# Values estimated by a neural network for known or invented materials

| Crystal | Symmetry | Method | Remark | Estimated bandgap volume deformation potential αV [eV] |
|---|---|---|---|---|
| Sr2RhTaO6 | Fm-3m | ML-DFT (r2SCAN) | - | -3.96 |
| Sr5Ti2N6 | P-1 | ML-DFT (r2SCAN) | - | -3.45 |
| La5SnAuSe6O2 | P63mc | ML-DFT (r2SCAN) | - | 1.15 |
| cadmium orthovanadate (Cd3V2O8) | P21/c | ML-DFT (r2SCAN) | - | -1.70 |
| Ac8Cl7O8F | Pnma | ML-DFT (r2SCAN) | - | 1.12 |
| RbSrI3 | Pm-3m | ML-r2SCAN+rVV10 | - | -0.79 |
| BaZr2Xe5F22 | Fmmm | ML-DFT (r2SCAN) | - | 1.82 |
| KTmSc2Ta2O10 | R-3m | ML-DFT (r2SCAN) | 4f levels left out | -0.05 |